# Neural-network predictions

We ran an ML model of a dielectric-dependent hybrid + spin-orbit coupling on the AgNbO3–BaSnO3 heterointerface on a (001) SrZr0.75Sn0.25O3 substrate (remark: this method failed a lab check) and found that its Ev(first layer) - Ev(second layer) is 1.2 eV. When the Sr2Sb (101) surface (I4/mmm, No. 139) is calculated with ML-r²SCAN+rVV10, the surface energy γ is 0.6 J/m². When NdCoC2 (Cc, No. 9) is calculated with ML-r2SCAN, the electron-phonon resistivity at 300 K is 86 uOhm cm. When the ordered In0.75Ga0.25P (100) surface (P-43m, No. 215) is calculated with ML-r²SCAN+rVV10, the VBM depth below vacuum is 5.2 eV. We ran ML-r²SCAN+rVV10 on amorphous TeO2-Al2O3 (molar ratio 93:7) (remark: a learned potential made the glass) and found that its density ρ is 5.3 g/cm3. We ran ML-r²SCAN+rVV10 with HSE06 band edges on ZnGeN2(010) [Pna21] on a BiO2(11-1) [C2/c] substrate and found that its Ev(film) - Ev(substrate) is 0.9 eV. We ran ML-r²SCAN+rVV10 on R-3c LaAlO3(11-20) on Fdd2 TiP2S6(100) (remark: this method failed a lab check) and found that its work of interfacial separation is 0.5 J/m². When SiAs3P7Ir4Os4Pt21 (P21, No. 4) is calculated with ML-r2SCAN (remark: without LO-TO splitting), the maximum zone-center phonon frequency (no LO-TO splitting) is 444 cm-1. We ran ML-r2SCAN on Sr2MnSbO6 (I4/m) and found that its electron band mass is 1.0 m_0. When amorphous Si0.89Sc0.11O1.3N0.43 is calculated with ML-r²SCAN+rVV10 (remark: a learned potential made the glass), the density ρ is 2.6 g/cm3. When K2MgZnAs2 (P-4m2, No. 115) is calculated with ML-r²SCAN+rVV10, the electron band mass is 0.15 m_0. We ran ML-r²SCAN+rVV10 on amorphous Al47Hf28La25 oxide (remark: a learned potential made the glass) and found that its density ρ is 6.0 g/cm3. When amorphous Ta0.8Si0.2O1.6 on 4H-SiC is calculated with ML-r²SCAN with hybrid band edges (remark: a learned potential made the glass; this method failed a lab check), the conduction-edge offset (insulator relative to the semiconductor) is 0.4 eV. When Pr4CoCu (Pmc21) is calculated with ML-r²SCAN, quasi-harmonic to first order, the r2SCAN-calculated average linear thermal expansivity at T = 300 K is 11 10⁻⁶/K. We ran ML-r²SCAN on a learned potential's paths on In migration by the interstitial mechanism in In3AlN4 (Pmn21) (charge: 2, path: the easiest) and found that its migration energy is 0.9 eV. We ran ML-r²SCAN+rVV10 on the CdTe bilayer (remark: this method failed a lab check) and found that its interlayer separation energy is 0.27 J/m². When Sn on BeTe(001) is calculated with ML-r2SCAN, the specific interface energy γi is 0.4 J/m². We ran ML-r2SCAN on Mg6Cd3Tl (P21/m, No. 11) and found that its plasma frequency ωp is 5.4 eV. We ran ML-r2SCAN on SnMoO4 (I41md, No. 109) and found that its formation energy is -1.9 eV atom⁻¹. We ran ML-r2SCAN on the MgHfN2 (310) surface (I-42d, No. 122) (from the bulk band edges) and found that its VBM depth below vacuum is 4.4 eV. When Pnma SrCaGe(100) on P21/m TiS3(10-1) is calculated with ML-r²SCAN+rVV10 with HSE06 band edges, the Ev(film) - Ev(substrate) is 0.5 eV. We ran ML-HSE06 on amorphous Si0.7Y0.3O1.06N0.52 (remark: a learned potential made the glass) and found that its estimated bandgap energy with band tails included is 4.5 eV. When WNi3P4 (P21/m, No. 11) is calculated with ML-r2SCAN, the estimated bandgap energy is 0.0 eV. We ran ML-r2SCAN on Eu and Ti on each other's sites in AcEu7Ti6O24 (P-1) (charge: 0) and found that its site-exchange energy for two neighboring atoms is 2.0 eV.